Output of a DFT surrogate for known or invented materials (not first-principles results):

When BiInAlSe4 in P4/nnc is calculated with ML-r2SCAN+rVV10 (remark: without LO-TO splitting), the highest-frequency Γ mode without LO–TO splitting is 389 1/cm.

When SrLaMnTiSiN3 in P4/nmm is calculated with ML-r2SCAN meta-GGA, the compression modulus is 110 GPa.

When NaAlGeAs2 in R3m (temperature: 300) is calculated with ML-r2SCAN+rVV10, the Tr(κL)/3 of the isotopically pure material at 300 K (BTE, r2SCAN functional) is 6.2 W/m-K.

When 1L-arsenene on an IrO2(110) electrode is calculated with ML-r2SCAN+rVV10, the ideal work of separation (unrelaxed) is 2.10 J/m^2.

We ran ML-RPBE on AgCrTe2(100) in P4/mmm and found that its DFT-RPBE adsorption energy E_ads of N is 1.58 eV.

When Rb8Ga5Ni8As3 in P-31c is calculated with ML-r2SCAN+rVV10, the predicted Eg is 0.00 eV.

When Immm Ti3B4(001) on P-1 HfZrO4(001) [baddeleyite (001)] is calculated with ML-r2SCAN+rVV10 with HSE06 band edges (remark: this method failed a lab check), the barrier height ΦBn is 1.07 eV.

We ran ML-r2SCAN meta-GGA on Pt2Sn3 on AlGaAs2(110) and found that its interface energy per unit area is 0.78 J/m^2.

We ran ML-r2SCAN+rVV10 on tetragonal RuIn3(001)/cubic SrO(100), coincidence cell 2 (remark: this method failed a lab check) and found that its separation work is 0.85 J/m^2.

When the (101) surface of BaSrCu2S3 in Pnma (from the bulk band edges) is calculated with ML-HSE06 hybrid DFT, the VBM depth below vacuum is 4.53 eV.

When antisite sulfur on the potassium sublattice (S_{K}) in KAl5S8 in P2_1/c (under the most favorable growth conditions for the defect) is calculated with ML-r2SCAN+rVV10 with HSE06 band edges (remark: further charges may be stable), the E_form (EF at midgap) is 0.85 eV.

We ran ML-r2SCAN meta-GGA on BeSiP2 in Imm2 (remark: without LO-TO splitting) and found that its highest-frequency Γ mode without LO–TO splitting is 611 1/cm.

When a-Si0.52Mg0.48OxNy (N/(N+O) = 0.28) is calculated with an ML model of a learned potential, the mass density is 2.76 g cm⁻³.

When 1L-GeSe on an Os(0001) electrode is calculated with ML-r2SCAN+rVV10 with HSE06 band edges (remark: this method failed a lab check), the barrier height ΦBn is 0.86 eV.

We ran ML-r2SCAN+rVV10 with HSE06 band edges on rhombohedral MgPdF6(01-12) covered by cubic BaF2(110) and found that its hole barrier from the film into the substrate is 1.85 eV.

We ran ML-r2SCAN meta-GGA on a neutral Mn vacancy in KMnSe2 in I-42d (Mn-rich) and found that its formation energy is 2.96 eV.

When V5Ru6Si in P2/m is calculated with ML-r2SCAN meta-GGA, the plasma energy ħω_p is 2.65 eV.

When Li2Mg3Ge2Te4Se2 in R-3m is calculated with ML-r2SCAN+rVV10, the compression modulus is 49.5 GPa.

When Na3La2(BO3)3(102) in Amm2 is calculated with ML-r2SCAN meta-GGA, the specific surface energy is 0.84 J/m^2.

We ran ML-r2SCAN meta-GGA on Br2ScCl6 in P4mm and found that its shear modulus μ is 4.36 GPa.

We ran ML-r2SCAN and HSE06 on Cu2SrO3 in Pmmn and found that its total (electronic + ionic) dielectric constant is 10.9.

We ran ML-GGA-PBEsol on Ag16MgCd7Si8S32 in Cm and found that its predicted Eg is 1.16 eV.

We ran ML-HSE06+SOC on an In0.625Ga0.375As/AlAs0.125Sb0.875 heterostructure, strained to In0.5625Ga0.4375As (110) (remark: this method failed a lab check) and found that its hole barrier from the first layer into the second layer is -0.36 eV.

We ran ML-r2SCAN meta-GGA on RbK3(SO3)2 in P-3 and found that its average electron effective mass is 1.26 mₑ.

We ran ML-r2SCAN meta-GGA on amorphous Si78La22 oxynitride with 32% N (remark: a learned potential made the glass) and found that its ΔEf is -2.44 eV per atom.

We ran ML-HSE06+SOC on an In0.5625Al0.1875Ga0.25As/In0.0625Al0.9375As0.75P0.25 heterostructure, strained to In0.625Al0.375As (001) (remark: this method failed a lab check) and found that its hole barrier from the first layer into the second layer is 0.26 eV.

We ran ML-r2SCAN+rVV10 on a-B2O3-SiO2-MgO (18 mol% SiO2 and 18 mol% MgO, balance B2O3) (remark: a learned potential made the glass) and found that its Young modulus is 39.1 GPa.

We ran ML-r2SCAN+rVV10 with HSE06 band edges on the orthorhombic Pd2B(010)/tetragonal SnO2(100) contact (remark: this method failed a lab check) and found that its barrier height ΦBn is -0.28 eV.

When 1L-MoSSe (Se side down) on a ZrSiS electrode is calculated with ML-r2SCAN+rVV10 with HSE06 band edges (remark: this method failed a lab check), the barrier height ΦBn is 1.25 eV.

We ran ML-r2SCAN meta-GGA on Lu4Be3O9(110) in Cm (from the bulk band edges) and found that its VBM depth below vacuum is 5.78 eV.

We ran ML-r2SCAN meta-GGA on a-SiO2/(Gd,Pm)Ox/a-HfO2 (Gd:Pm = 75:25 in the interlayer) (remark: a learned potential made the glass; this method failed a lab check; the HfO2 is largely crystalline) and found that its threshold-voltage change (ΔVTH) is -0.477 V.

When NbRuSn2(100) in P4/nmm is calculated with ML-r2SCAN meta-GGA, the specific surface energy is 1.14 J/m^2.